These calculated values have been blurred a little, so none is exact

Formula	Symmetry	Case	Method	Migration barrier height along [0 0 1] [eV]
monoclinic hafnium oxide	P2_1/c	B interstitial migration, monoclinic, q = +3	approximate HSE06	0.75